Within ML-r2SCAN, Fr2KScF6 (P-1) is found to have a hole mass of 18.7 m_e. Ga(SO₄)F (No. 15) was studied in ML-r2SCAN, where its hole mass equals 3.3 m_e.